Within ML-r2SCAN, Er2Ni2Sn (space group P4/mbm, No. 127) is found to have a Fermi velocity vF (rms) of 4.87 ×10⁵ m/s. Within ML-r2SCAN, Ag3MnSc4 (space group I4/mmm, No. 139) is found to have a Fermi velocity vF (rms) of 3.98 ×10⁵ m/s. Within ML-r2SCAN, Nb14Rh3Ti2 (space group Pmmn, No. 59) is found to have a Fermi velocity vF (rms) of 3.11 ×10⁵ m/s. FeSnSbP (space group Cmmm) was studied in ML-r2SCAN+rVV10, where its Fermi velocity vF (rms) equals 4.84 ×10⁵ m/s. GaGe2Sn (space group I-42d, No. 122) was studied in ML-r2SCAN, where its Fermi velocity vF (rms) equals 6.86 ×10⁵ m/s. AgB3InLaPt8 (space group P4, No. 75) was studied in ML-r2SCAN, where its Fermi velocity vF (rms) equals 5.54 ×10⁵ m/s. B6Mg14MnRe (space group Pmm2, No. 25) was studied in ML-r2SCAN, where its Fermi velocity vF (rms) equals 4.35 ×10⁵ m/s. Mg2Pd9W (space group P4/mmm, No. 123) was studied in ML-r2SCAN, where its Fermi velocity vF (rms) equals 3.31 ×10⁵ m/s.